ML estimates (not first-principles results):

Task: estimate the ML-DFT-PBEsol result for LuSiB in No. 187.
Answer: bulk modulus B 139 GPa

Q: What does ML-hybrid DFT (HSE06) give for KNaTeO3·3H2O in No. 159 (remark: without LO-TO splitting)?
A: The highest phonon wavenumber at q = 0 (without LO–TO splitting) is 3521 cm⁻¹.

Q: What does ML-DFT (r2SCAN) give for Ba2RhZn in R3m?
A: The shear modulus of elasticity is 5.4 GPa.

Q: What does ML-DFT (r2SCAN) give for the (103) ScFe2Ge2 surface in No. 139?
A: The WF is 4.34 eV.

Task: estimate the ML-DFT (r2SCAN) result for the (112) LaRh2B2 surface in No. 139.
Answer: WF 3.54 eV

Q: What does ML-r2SCAN+rVV10 give for SmBr2I in No. 6?
A: The E_f is -1.98 eV/atom.

Task: estimate the ML-r2SCAN+rVV10 with HSE06 band edges result for Fm-3m Au(111) on Fm-3m LiH(100), fit 2 (remark: this method failed a lab check).
Answer: Schottky barrier height for electrons 2.23 eV

Task: estimate the ML-hybrid DFT (HSE06) result for the (10-1) surface of Tl3SbO3 in C2/m (from the bulk band edges).
Answer: ionisation energy 4.46 eV

Q: What does ML-r2SCAN+rVV10 give for Sr2Si3Sb5S13N3F20 in P-1?
A: The CBM effective mass is 6.1 m_e.

Task: estimate the ML-r2SCAN with HSE06's shift result for amorphous B63Si31Sr6 oxide (remark: a learned potential made the glass; this method failed a lab check).
Answer: estimated optical gap E_opt from Tauc extrapolation 7.55 eV

Q: What does ML-DFT (r2SCAN) give for La2RhPtCu4 in No. 38?
A: The estimated bandgap is 0.00 eV.

Task: estimate the ML-r2SCAN+rVV10 result for a single cobalt impurity atom in Sb in No. 166.
Answer: solution energy E_sol (elemental solute reference) 1.56 eV

Q: What does ML-r2SCAN with HSE06 band edges give for S(Sn) in TiSn15S32 in No. 166 (at the allowed chemical potentials that minimize its formation energy) (remark: further charges may be stable)?
A: The defect formation energy E^f for a mid-gap Fermi level is 1.72 eV.

Task: estimate the ML model of a learned potential result for amorphous Si70Ta16Ti14 oxide.
Answer: ρ 3.08 g cm⁻³

Q: What does ML-hybrid DFT (HSE06) give for TlV4O10 in No. 2?
A: The estimated bandgap is 2.02 eV.

Task: estimate the ML-r2SCAN with HSE06 band edges result for GaAs(110) with a PtBi overlayer (remark: this method failed a lab check).
Answer: Schottky barrier height for electrons 0.77 eV